Machine-learning estimates, not calculations

The Cl–Mg complex (ClO–MgZn) in zincite (OZn) was studied in surrogate DFT-HSE06, where its binding energy (positive if they attract) (Fermi level at the conduction band's bottom) equals -0.11 eV.